A fitted model's guesses for real and hypothetical materials (not simulated directly)

Calculations on the Ba_{i} defect in rhombohedral BaTiO3 (R3m) (growth conditions giving the lowest defect formation energy) with ML-r2SCAN with HSE06 band edges (remark: further charges may be stable) yield a defect formation enthalpy with the Fermi energy at midgap of 7.18 eV.
Calculations on Cl on O's site in MnFe2CrO6 (P1) (in the growth that favours it most) with ML-r2SCAN with HSE06 band edges (remark: further charges may be stable) yield a defect formation enthalpy with the Fermi energy at midgap of 2.05 eV.
With ML-r2SCAN with HSE06 band edges, we obtain for Ce vacancy in Rb2CePuS4 (P2/m) (in the growth that favours it most) (remark: further charges may be stable) a defect formation enthalpy with the Fermi energy at midgap of 1.23 eV.
With ML-r2SCAN with HSE06 band edges, we obtain for F on O's site in NaGd3Ge2O8F2 (C2/c) (in the growth that favours it most) (remark: further charges may be stable) a defect formation enthalpy with the Fermi energy at midgap of 0.54 eV.
With an ML model of the study of a defect (r2SCAN, against HSE06's band edges), we obtain for the O_{i} defect in monoclinic CsC4O2N2H3S (C2/m) (remark: further charges may be stable) a defect formation energy for a midgap Fermi level, minimized over the allowed atomic chemical potentials of 1.70 eV.
Calculations on Li on Cs's site in CsLi3Si4O10 (C2/m) (in the growth that favours it most) with ML-r2SCAN with HSE06 band edges (remark: further charges may be stable) yield a defect formation enthalpy with the Fermi energy at midgap of 1.08 eV.
With ML-r2SCAN with HSE06 band edges, we obtain for the N_{O} defect in orthorhombic CaZr2TeO8 (Cmmm) (growth conditions giving the lowest defect formation energy) (remark: further charges may be stable) a defect formation enthalpy with the Fermi energy at midgap of 4.41 eV.
Calculations on the Mg_{Ga} defect in trigonal YGa3N4 (P3m1) with an ML model of the study of a defect (r2SCAN, against HSE06's band edges) (remark: further charges may be stable) yield a defect formation energy for a midgap Fermi level, minimized over the allowed atomic chemical potentials of 0.34 eV.
Calculations on the Zn_{Cd} defect in rhombohedral CdZnSe2 (R3m) (growth conditions giving the lowest defect formation energy) with ML-r2SCAN+rVV10 with HSE06 band edges (remark: further charges may be stable) yield a defect formation enthalpy with the Fermi energy at midgap of -0.04 eV.
Calculations on the H_{i} defect in monoclinic La5ScN6 (C2/m) (growth conditions giving the lowest defect formation energy) with ML-r2SCAN with HSE06 band edges (remark: further charges may be stable) yield a defect formation enthalpy with the Fermi energy at midgap of -0.16 eV.
With ML-r2SCAN with HSE06 band edges, we obtain for the N_{Se} defect in monoclinic Ag2MgSiSe2S2 (C2) (growth conditions giving the lowest defect formation energy) (remark: further charges may be stable) a defect formation enthalpy with the Fermi energy at midgap of 2.45 eV.
With ML-r2SCAN+rVV10 with HSE06 band edges, we obtain for the V_{Sb} defect in orthorhombic Na3LiZnCd3Sb4 (Fmmm) (growth conditions giving the lowest defect formation energy) (remark: further charges may be stable) a defect formation enthalpy with the Fermi energy at midgap of 1.40 eV.
With ML-r2SCAN+rVV10 with HSE06 band edges, we obtain for the Br_{Se} defect in monoclinic SbSe2 (C2/m) (growth conditions giving the lowest defect formation energy) (remark: further charges may be stable) a defect formation enthalpy with the Fermi energy at midgap of 0.70 eV.
With ML-r2SCAN with HSE06 band edges, we obtain for the Y_{Ba} defect in monoclinic NaBa2ReN4 (P21/m) (growth conditions giving the lowest defect formation energy) (remark: further charges may be stable) a defect formation enthalpy with the Fermi energy at midgap of 0.00 eV.
Calculations on the H_{i} defect in tetragonal ErBi2O4Cl (P4/mmm) (growth conditions giving the lowest defect formation energy) with ML-r2SCAN with HSE06 band edges (remark: further charges may be stable) yield a defect formation enthalpy with the Fermi energy at midgap of 0.17 eV.
Calculations on the Li_{Ca} defect in monoclinic Ca2Ti3O8 (C2/m) (growth conditions giving the lowest defect formation energy) with ML-r2SCAN with HSE06 band edges (remark: further charges may be stable) yield a defect formation enthalpy with the Fermi energy at midgap of 0.80 eV.